Calculated results with some random noise added

With approximate HSE06, we obtain for a vacancy on the O site beside Lu at a Hf site in baddeleyite-type HfO2 a defect-pair binding energy for Lu_Hf(-1) + v_O(+2) → Lu_Hf–v_O(+1) of 0.99 eV. Calculations on substitutional S on the N site with Mn on the Ga sublattice as its nearest neighbour in wurtzite GaN with approximate HSE06 yield a pair binding energy at total charge +1 of 0.48 eV. Calculations on a complex of a single C atom replacing B and one S atom in place of a host N atom at nearest-neighbour separation in cubic BN with approximate HSE06 (remark: C_B–S_N(-2) can rearrange into a lower defect; C_B–S_N(-2) has rearranged away from the named sites; C_B–S_N can rearrange into a lower defect) yield a complex binding energy for total charge -2 of 2.1 eV. Calculations on one Zr atom in place of a host Al atom and Ga on the Al sublattice on neighbouring sites in alpha-Al2O3 [R-3c] with approximate HSE06 (remark: some electrons of Ga_Al–Zr_Al(-2) may be the host's own; some electrons of Ga_Al(-2) may be the host's own) yield a binding energy (Fermi level at the conduction band's bottom) of 0.66 eV. Calculations on one Al atom in place of a host Ga atom immediately neighbouring Li substituting for Ga in β-Ga2O3 with approximate HSE06 yield a defect-pair binding energy for Al_Ga(0) + Li_Ga(-1) → Al_Ga–Li_Ga(-1) of -0.27 eV. With approximate HSE06, we obtain for Nb on Zr's site next to Y on Zr's site in monoclinic ZrO2 a charge-conserving binding energy for Nb_Zr(+1) + Y_Zr(0) → Nb_Zr–Y_Zr(+1) of 0.85 eV.